Calculated results with some random noise added

{"compound": "monoclinic ZrO2", "system": "Ca-on-Zr substitution immediately neighbouring one Ga atom in place of a host Zr atom", "method": "approximate HSE06", "remark": "the host may rearrange around Ca_Zr–Ga_Zr(+1); a lower state of Ca_Zr–Ga_Zr(+1) may be missing; the host may rearrange around Ca_Zr(0); the host may rearrange around Ga_Zr(+1)", "defect-pair binding energy for Ca_Zr(0) + Ga_Zr(+1) → Ca_Zr–Ga_Zr(+1) [eV]": 1}
{"compound": "ferroelectric orthorhombic HfO2", "system": "first-neighbour pair formed by Si substituting for Hf and substitutional Ti on the Hf site", "method": "approximate HSE06", "binding energy (positive if they attract) (between neutral defects) [eV]": 0.74}
{"compound": "Hf0.5Zr0.5O2 in hafnia's polar orthorhombic form, with Hf and Zr in alternate (001) planes", "system": "nearest-neighbor pair of N on the O site and Al substituting for Zr", "method": "approximate HSE06", "energy lowering upon pairing, Al_Zr(-1) + N_O(+2) → Al_Zr–N_O(+1) [eV]": 1.57}
{"compound": "wurtzite GaN", "space_group": "P63mc", "system": "nearest-neighbour pair of a vacant N site and the Ge_Ga substitutional defect", "method": "approximate HSE06", "binding energy evaluated at the conduction band's bottom [eV]": 0.94}